Properties predicted by machine learning for known or invented materials (not simulated directly)

Sr$_{7}$C$_{6}$Br$_{2}$Cl$_{14}$F$_{4}$ (P4/nmm) by ML-r2SCAN meta-GGA (remark: without LO-TO splitting) -> maximum zone-center phonon frequency (no LO-TO splitting) 1636 cm⁻¹
IrVTe (P213) by ML-r2SCAN meta-GGA (remark: without LO-TO splitting) -> maximum zone-center phonon frequency (no LO-TO splitting) 250 cm⁻¹
Ba3Al2As4 (Pnma) by ML-r²SCAN+rVV10 (remark: without LO-TO splitting) -> maximum zone-center phonon frequency (no LO-TO splitting) 360 cm⁻¹
Nd$_{2}$Cd$_{6}$S$_{9}$ (P31m) by ML-r2SCAN meta-GGA (remark: without LO-TO splitting) -> maximum zone-center phonon frequency (no LO-TO splitting) 321 cm⁻¹
Ba$_{3}$MgRu$_{2}$O$_{9}$ (P-3m1) by ML-r2SCAN meta-GGA (remark: without LO-TO splitting) -> maximum zone-center phonon frequency (no LO-TO splitting) 735 cm⁻¹
SrGe(BO$_{3}$)$_{2}$ (R-3) by ML-r²SCAN+U (remark: without LO-TO splitting) -> maximum zone-center phonon frequency (no LO-TO splitting) 1252 cm⁻¹
Hf2FeIr3 (P6/mmm) by ML-r2SCAN meta-GGA (remark: without LO-TO splitting) -> maximum zone-center phonon frequency (no LO-TO splitting) 281 cm⁻¹
RbBaB$_{3}$O$_{6}$ (P1) by ML-r2SCAN meta-GGA (remark: without LO-TO splitting) -> maximum zone-center phonon frequency (no LO-TO splitting) 1520 cm⁻¹